# Properties predicted by machine learning for materials that may not exist (not simulated directly)

Task: estimate the ML model of a dielectric-dependent hybrid+SOC result for the CaZrO3–KTaO3 heterointerface, pseudomorphic on CaZrO3(001) (remark: this method failed a lab check).
Answer: CBO (second layer relative to the first layer) -2.11 eV

Task: estimate the ML-r2SCAN+rVV10 with HSE06 band edges result for a film of cubic Cu3NbSe4 (110) on cubic Na2S (111).
Answer: VBO (film relative to the substrate) 0.67 eV

Q: What does ML-DFT (r2SCAN) give for a neutral Li vacancy in LiNaGdTaO5 (P4/nmm) (Li-rich)?
A: The E_form is 4.70 eV.

Q: What does ML-DFT (r2SCAN) give for Bi3In2NaO15Si3 (Cc, no. 9)?
A: The ε_s is 16.6.

Task: estimate the ML-DFT (r2SCAN) result for As4Ba5Mo5P8 (C2/m, no. 12).
Answer: shear modulus 29.4 GPa

Q: What does ML-r2SCAN+rVV10 with HSE06 band edges give for Fe on S's site in FeSF (P21/m) (remark: further charges may be stable)?
A: The acceptor level (0/1−) above E_v is 1.43 eV.

Task: estimate the ML-DFT (r2SCAN) result for amorphous La62Sb38 oxynitride with 39% N (remark: a learned potential made the glass).
Answer: ΔE_f -2.08 eV per atom

Q: What does ML-r2SCAN+rVV10 give for B5H4N2O5Sr (P-1, no. 2)?
A: The enthalpy of formation is -1.77 eV per atom.

Task: estimate the ML-DFT (r2SCAN) result for Ca5I2O12 (Pnma, no. 62).
Answer: enthalpy of formation -2.11 eV per atom

Q: What does ML-DFT (r2SCAN) give for amorphous SiO2/HfO2 with a mixed-oxide dipole layer (75% Po, 25% Ti) (remark: a learned potential made the glass; this method failed a lab check; the HfO2 is largely crystalline)?
A: The Vth change is -0.826 V.

Task: estimate the ML-r2SCAN, quasi-harmonic to first order result for Li2FeZn (Fm-3m).
Answer: mean linear thermal expansion coefficient at 300 K from r2SCAN 26.4 ppm/°C

Q: What does ML-r2SCAN+rVV10 with HSE06 band edges give for the Ag (100)/1L WSSe (Se side down) junction (remark: this method failed a lab check)?
A: The electron barrier height is 0.76 eV.

Q: What does ML-DFT (r2SCAN) give for a neutral N vacancy in ScHfN (Cmmm) (N-rich)?
A: The E_form is 4.56 eV.

Task: estimate the ML-r2SCAN+U+rVV10 result for Br6CrZr (C2/c, no. 15).
Answer: estimated electronic band gap 1.05 eV

Task: estimate the ML-DFT (r2SCAN) result for Al2O5Zr (Cmc2_1, no. 36).
Answer: optical permittivity ε_opt 3.35

Task: estimate the ML-r2SCAN+rVV10 with HSE06 band edges result for a film of orthorhombic antiperovskite Sr3SiO (001) on cubic InSb (110).
Answer: VBO (film relative to the substrate) 0.36 eV